Output of a DFT surrogate for real and hypothetical materials:

According to ML-r2SCAN shifted to the HSE06 gap, ThZrF8 (P21/c) has a refractive index n (λ = 589 nm) of 1.58.
At the ML-HSE06 level, rhombohedral K<sub>2</sub>GeTeO<sub>6</sub> (R3) shows a predicted spin-orbit-corrected direct band-gap energy of 4.93 eV.
At the ML-r2SCAN level, RbK2NaH4 (Cmcm) shows an energy offset of the second conduction band from the first of 0.20 eV.
At the ML-r2SCAN level, orthorhombic NaPaMoO<sub>6</sub> (Imma) shows an electron density-of-states effective mass of 2.29 m_0.
According to ML-r2SCAN, tetragonal ScMg<sub>4</sub>Rh<sub>5</sub> (P4/mmm) has a highest plasma frequency ω<sub>p</sub> in any direction of 6.32 eV.
According to ML-r2SCAN shifted to the HSE06 gap + spin-orbit coupling, monoclinic InWO<sub>4</sub>F (C2/m) has an Abbe number V<sub>d</sub> of 40.1.
At the ML-r2SCAN+rVV10 level, trigonal Ba<sub>15</sub>Sr<sub>5</sub>Te<sub>8</sub>O<sub>6</sub> (P3) shows a F<sub>vib</sub>(1000 K) of -515 meV/atom.
According to ML-r2SCAN, Y5U2O12 (C2/m) has an energy gain of the FM state over the most stable alternative spin configuration of 0 meV per magnetic atom.
According to ML-r2SCAN+rVV10, the Bi<sub>2</sub>GeTe<sub>4</sub> (0001) (R-3m)/BaMg<sub>2</sub>Sb<sub>2</sub> (0001) (P-3m1) interface has a minimum distance across the interface d<sub>min</sub> of 3.01 angstrom.
At the ML-r2SCAN level, orthorhombic Pd<sub>4</sub>PtCu<sub>3</sub> (Immm) shows a 550 nm reflectance of 66.0 %.
According to ML-r2SCAN+U, KNi3(PO4)2 (P-1) has an energy gain of the FM state over the most stable alternative spin configuration of -7 meV per magnetic atom.
According to ML-r2SCAN, monoclinic Ca<sub>3</sub>Ni<sub>2</sub>Ge<sub>4</sub> (C2/m) has an ε<sub>2</sub> at 1.5 eV excluding the intraband (Drude) term of 15.4.
At the ML-r2SCAN level, monoclinic Pr<sub>3</sub>Ti<sub>2</sub>O<sub>7</sub>Cl<sub>3</sub> (P2<sub>1</sub>) shows an electronic contribution to the polarizability of 31.0 Å³ per formula unit.
At the ML-r2SCAN level, orthorhombic Pd<sub>4</sub>PtCo<sub>3</sub> (Pmma) shows a 650 nm reflectance of 68.9 %.
According to ML-r2SCAN, OsV2O6 (C2/c) has a refractive index anisotropy (Δn) of 0.639.
At the ML-r2SCAN level, tetragonal Mg<sub>5</sub>Rh<sub>4</sub>Ga<sub>4</sub> (I4/m) shows a ρλ of 17.9 ×10⁻¹⁶ Ω m².
According to ML-r2SCAN+rVV10 shifted to the HSE06 gap, MnH3C7O3 (P-1) has a direct-transition absorption onset at α = 1 × 10⁴ cm⁻¹ of 3.94 eV.
At the ML-r2SCAN level, tetragonal SrTiNi (P4/nmm) shows a Poisson's ratio of 0.296.
At the ML-r2SCAN+rVV10 level, tetragonal CaLa<sub>2</sub>S<sub>4</sub> (I-42d) (for T = 300 K) shows a lattice thermal conductivity at a grain size of 100 nm of 1.40 W/(m K).
At the ML-r2SCAN+rVV10 level, trigonal PtO<sub>2</sub>(NO<sub>2</sub>)(NO<sub>3</sub>) (P-3) shows a Poisson's ratio of 0.282.
According to ML-r2SCAN, orthorhombic CaKAs (Pnma) has a F<sub>vib</sub>(298 K) of -41 meV/atom.
According to ML-r2SCAN, hexagonal BaAlGa<sub>4</sub> (P6/mmm) has an ε<sub>2</sub> at 3 eV excluding the intraband (Drude) term of 14.0.
At the ML-r2SCAN+rVV10 with HSE06 band edges level, the BaSiO<sub>3</sub> (001) (P2<sub>1</sub>2<sub>1</sub>2<sub>1</sub>)/GaN (10-10) (P6<sub>3</sub>mc) heterojunction shows a conduction band offset (BaSiO<sub>3</sub> relative to GaN) of 1.34 eV.
According to ML-r2SCAN, rhombohedral MnGa<sub>2</sub>Ni<sub>2</sub>Ir<sub>2</sub> (R3m) has a net magnetization of 0.426 T.